Estimates, from a fitted model

# ML-estimated bulk modulus [GPa]; ML-estimated coefficient of linear thermal expansion [ppm/°C]
CsBaI3 13.5 39.4
TaP0.747Ge0.083 207 7.9
FeS4V (Cmcm, #63) 48.9 14.3
CaNiO2 121 12.5
Ca0.8Sr0.2N2 79 17.7
Ta0.02W0.98 313 4.6
ZrCuF6 11.7 22.2
Zr1.43Ni2Sn1.57 139 11.3
Fe3Tl7O8 33.4 15.5
SrNb2O3(PO4)2 (R-3m) 62 7.4
Ba3Tm2Si3Pd3O15 107 9.5
Gd2Te2S7 43.1 14.3
CoSc2O4 184 8.3
Hf3Sn0.882Al0.018 118 9.3
La2WC2 (P42/mnm) 117 7.5
Ti0.9Zr0.1Nb2Mo 172 7.9